Surrogate-model predictions

hexagonal Ta5N6(0001)/cubic Xe(100) by ML-r2SCAN+rVV10 (remark: this method failed a lab check: work of separation) → work of separation 0.3 J/m²
orthorhombic Ca2SnO4(010)/tetragonal Ba2ZnN2(110) by ML-r2SCAN+rVV10 → work of separation 1.5 J/m²
hexagonal Ti2GaC(0001)/rhombohedral MgPdF6(01-12) by ML-r2SCAN+rVV10 (remark: this method failed a lab check: work of separation) → work of separation 8 J/m²
orthorhombic NaAlF4(010)/orthorhombic CdP2(100) by ML-r2SCAN+rVV10 → work of separation 0.3 J/m²
C2/c Pd5B2(100) on Fm-3m Pd(111) by ML-r2SCAN+rVV10 → work of separation 3.7 J/m²
W(110) (Im-3m)/tetragonal MgGeAs2(001) by ML-r2SCAN+rVV10 (remark: this method failed a lab check: work of separation) → work of separation 2.9 J/m²
TiO2(110) (P42/mnm)/cubic Na3OCl(110) by ML-r2SCAN+rVV10 → work of separation 0.7 J/m²
monoclinic Ba2ZnO3(001)/rhombohedral NaYS2(10-14) by ML-r2SCAN+rVV10 → work of separation 0.8 J/m²